Machine-learning estimates, not calculations

Q: What does estimated r2SCAN give for the La interstitial with charge +3 in tetragonal ZrO2?
A: The kinetic barrier to long-range diffusion is 2.31 eV.